ML estimates for possibly hypothetical materials

two-layer FeGa₂S₄
functional: ML-r²SCAN+rVV10
remark: this method failed a lab check
work of separation: 0.26 J/m²

scandium(II) chloride (Pnnm)
functional: ML-r²SCAN+U and HSE06
static dielectric constant: 8

rubidium bromide(021) slab (Cmcm)
functional: ML-r²SCAN+rVV10
ionization potential: 5.9 eV

Fe₅NbSrBa₇O₂₁ (Im3̄m)
functional: ML-r²SCAN+U
formation energy: -2.5 eV per atom

Ti₃InPd₄La₂ (P1̄)
functional: ML-r²SCAN
estimated band gap: 0.0 eV

AuPb₂–Si(001) interface, with segregated Ti
functional: ML-r²SCAN with HSE06 band edges
remark: this method failed a lab check
electron barrier: 0.5 eV

a-Hf–Zr–Y–Al–O (16.9 at.% Hf, 7.4 at.% Zr, 6 at.% Y, 4.9 at.% Al and 64.9 at.% O)
functional: ML-r²SCAN+rVV10
remark: a learned potential made the glass
Young's modulus: 141 GPa

Cu₂Sb–ZnO(0001̄) interface
functional: ML-r²SCAN with HSE06 band edges
remark: this method failed a lab check
electron barrier: 0.4 eV

a-SiAsSbSe (atomic ratio Si:As:Sb:Se = 42:3:8:47)
functional: ML-r²SCAN+rVV10
remark: a learned potential made the glass
formation energy: -0.2 eV/atom

Tb–ZnO(0001) interface
functional: ML-r²SCAN
interface energy: -7.1 J/m²

GaHf(111) slab (Cmcm)
functional: an ML model of the study of adsorption in HSE06 (starting from r²SCAN+rVV10's structures)
adsorption energy of H by HSE06: -0.7 eV

Pb₀.₅Sr₀.₅HfO₃–AgNbO₃ heterointerface grown on LaScO₃(001)
functional: an ML model of a dielectric-dependent hybrid with spin–orbit coupling
remark: this method failed a lab check
hole barrier from the first layer into the second: 0.1 eV